Neural-network predictions for possibly hypothetical materials.

Within ML-r2SCAN+rVV10, the Sr-ended SrMoO3(001)–Al3Sc(111) interface (remark: this method failed a lab check) is found to have a work of separation of 1.18 J/m². Within ML-GGA-PBEsol, the (10-12) surface plane of hexagonal Nb4BeC3 (P6_3/mmc, hexagonal) is found to have a work function of 3.69 eV. ZrGe2 on H-terminated diamond(001) was studied in ML-r²SCAN, where its interface energy equals 1.43 J/m². Within ML-r2SCAN+rVV10 with HSE06 band edges, Cmce BaB2Se6(001)/P-62m CaP(10-10), coincidence cell 2 is found to have a valence offset (film less substrate) of -1.36 eV. The (110) surface plane of cubic SrNi (Pm-3m, cubic) was studied in ML-RPBE, where its adsorption energy of N by RPBE equals -0.57 eV. Within ML-r2SCAN+rVV10, trigonal Zr3In2N2 (P-3m1, trigonal) is found to have a bulk modulus of 135 GPa. Within ML-r²SCAN, Ir and Pb on each other's sites in Y5Ir6Pb5O24 (P4/mmm) (charge: 0) is found to have an energy to exchange two nearby atoms of 3.09 eV. GaSi on amorphous ZrO2 with 4.5 O/nm² between them was studied in ML-r²SCAN (remark: a learned potential made the glass), where its unrelaxed work of separation equals 2.91 J/m². tetragonal Ga4SnAs2Te (I-42m, tetragonal) was studied in ML-r2SCAN+rVV10, where its formation energy equals -0.28 eV per atom. Within ML-r2SCAN with HSE06 band edges, substitutional Fe on the Mg site (Fe(Mg)) in monoclinic MgZn2Se3 (Cc, monoclinic) (remark: further charges may be stable) is found to have a transition level above valence band (+1/0) of 0.87 eV. Within ML-r2SCAN+rVV10 with HSE06 band edges, Mg on Sn's site in Ca6SiSn3Sb6P4 (P1) (remark: further charges may be stable) is found to have a transition level above valence band (0/-1) of 0.15 eV. Within ML-HSE, monoclinic Be2AlHfPdN5 (C2, monoclinic) is found to have an estimated band gap of 1.48 eV. Within ML-r²SCAN, MoRh3 on GaP(110) is found to have an interface energy of 0.41 J/m². Substitutional La on the Ba site (La(Ba)) in hexagonal BaNiO3 (P6_3/mmc, hexagonal) was studied in ML-r2SCAN with HSE06 band edges (remark: further charges may be stable), where its transition level above valence band (+1/0) equals 2.39 eV. Within ML-HSE, the (010) surface plane of triclinic B2P2O7F2 (P-1, triclinic) (from the bulk band edges) is found to have an ionization energy of 10.27 eV. BeCu on Ga2AsP(110) was studied in ML-r2SCAN with HSE06 band edges (remark: this method failed a lab check), where its electron barrier equals 1.00 eV. The (001) surface plane of orthorhombic SrZnOS (Pnma, orthorhombic) was studied in an ML model of the study of adsorption in HSE06+D4 (starting from r2SCAN+rVV10's structures), where its adsorption energy of CO by HSE06+D4 equals -0.36 eV. monoclinic La2Zn3Hg3As12P4 (P2_1/m, monoclinic) was studied in ML-r2SCAN+rVV10, where its electron effective mass equals 0.29 electron masses. Within ML-r2SCAN+rVV10, the VN(110)–Re(0001) interface (remark: this method failed a lab check) is found to have a work of separation of 4.35 J/m². Within an ML model of a learned potential, amorphous As34Ge4Se57S5 is found to have a density of 4.10 g/cm³. Within ML-r²SCAN, orthorhombic LaTa5Si14 (Pmc2_1, orthorhombic) is found to have a shear modulus of 113 GPa. The (10-11) surface plane of trigonal GeTe2 (P-3m1, trigonal) was studied in ML-rev-vdW-DF2, where its work function equals 5.00 eV. the baddeleyite-structured ZrO2(001)–Li(110) interface was studied in ML-r2SCAN+rVV10 with HSE06 band edges, where its electron barrier equals 0.58 eV. Within ML-r²SCAN, trigonal SrCaCuF6 (P-31c, trigonal) is found to have an electron effective mass of 48 electron masses.